Ni6ZnGa5 (Cmmm) / ML-DFT-r2SCAN / imaginary part of the dielectric constant due to interband transitions at 2 eV: 8.7
Pd3Au2Sn (Cmmm) / ML-DFT-r2SCAN / imaginary part of the dielectric constant due to interband transitions at 2 eV: 15.1
V3Pt3Si2 (R32) / ML-DFT-r2SCAN / imaginary part of the dielectric constant due to interband transitions at 2 eV: 27.8
La2PdH6 (I4/mmm) / ML-DFT-r2SCAN / imaginary part of the dielectric constant due to interband transitions at 2 eV: 6.37
Cr2Fe (Fd-3m) / ML-DFT-r2SCAN / imaginary part of the dielectric constant due to interband transitions at 2 eV: 42.0
SmPt2Si2 (I4/mmm) / ML-DFT-r2SCAN / imaginary part of the dielectric constant due to interband transitions at 2 eV: 11.3
LaNiAuGe2 (I-4m2) / ML-DFT-r2SCAN / imaginary part of the dielectric constant due to interband transitions at 2 eV: 14.8
SrRhAs5 (P4/mmm) / ML-DFT-r2SCAN / imaginary part of the dielectric constant due to interband transitions at 2 eV: 21.4
Y3Ni4Si4 (Immm) / ML-DFT-r2SCAN / imaginary part of the dielectric constant due to interband transitions at 2 eV: 12.2
Sr3Ir2Pd3Pt6 (P-3) / ML-DFT-r2SCAN / imaginary part of the dielectric constant due to interband transitions at 2 eV: 21.6
GdNb2O6 (C2/m) / ML-DFT-r2SCAN / imaginary part of the dielectric constant due to interband transitions at 2 eV: 0.82
Co3H2 (R-3m) / ML-DFT-r2SCAN / imaginary part of the dielectric constant due to interband transitions at 2 eV: 21.2
LaZr2Ir2 (I4/mmm) / ML-DFT-r2SCAN / imaginary part of the dielectric constant due to interband transitions at 2 eV: 18.1
BiTa2S7 (C2/m) / ML-r2SCAN+rVV10 / imaginary part of the dielectric constant due to interband transitions at 2 eV: 6.48
GeC2Te (Cmcm) / ML-r2SCAN+rVV10 / imaginary part of the dielectric constant due to interband transitions at 2 eV: 5.55
Mg7Ag (I4/mmm) / ML-DFT-r2SCAN / imaginary part of the dielectric constant due to interband transitions at 2 eV: 9.2
Sr2Ca3Nb4Ni6 (Pnma) / ML-DFT-r2SCAN / imaginary part of the dielectric constant due to interband transitions at 2 eV: 18.4
Sc6Si2C (Fm-3m) / ML-DFT-r2SCAN / imaginary part of the dielectric constant due to interband transitions at 2 eV: 14.4
LiPd5Cu2 (I4/mmm) / ML-DFT-r2SCAN / imaginary part of the dielectric constant due to interband transitions at 2 eV: 15.8
La4Pd2In5 (P2/m) / ML-DFT-r2SCAN / imaginary part of the dielectric constant due to interband transitions at 2 eV: 15.3
Sc2AgIn (Fm-3m) / ML-DFT-r2SCAN / imaginary part of the dielectric constant due to interband transitions at 2 eV: 13.5
Ga4CuSb (Cmmm) / ML-DFT-r2SCAN / imaginary part of the dielectric constant due to interband transitions at 2 eV: 29.5
Sr6Au5P (Immm) / ML-DFT-r2SCAN / imaginary part of the dielectric constant due to interband transitions at 2 eV: 9.4
La3Zn3Te4Pt3C (Fmmm) / ML-r2SCAN+rVV10 / imaginary part of the dielectric constant due to interband transitions at 2 eV: 11.9
Y6Cd23As (Fm-3m) / ML-DFT-r2SCAN / imaginary part of the dielectric constant due to interband transitions at 2 eV: 22.6
Mg2CoZn2 (C2/c) / ML-DFT-r2SCAN / imaginary part of the dielectric constant due to interband transitions at 2 eV: 24.5
Ca2Ir3InGa4 (P-4m2) / ML-DFT-r2SCAN / imaginary part of the dielectric constant due to interband transitions at 2 eV: 16.4
ScCuGa (Imma) / ML-DFT-r2SCAN / imaginary part of the dielectric constant due to interband transitions at 2 eV: 12.8
Tb2Ni3Ir (Pmm2) / ML-DFT-r2SCAN / imaginary part of the dielectric constant due to interband transitions at 2 eV: 26.0
NdRhGe (Pnma) / ML-DFT-r2SCAN / imaginary part of the dielectric constant due to interband transitions at 2 eV: 14.9
La3Mg3GaP3 (Pmn21) / ML-r2SCAN+rVV10 / imaginary part of the dielectric constant due to interband transitions at 2 eV: 11.9
Y3Al2Bi5Au2 (P-1) / ML-r2SCAN+rVV10 / imaginary part of the dielectric constant due to interband transitions at 2 eV: 25.0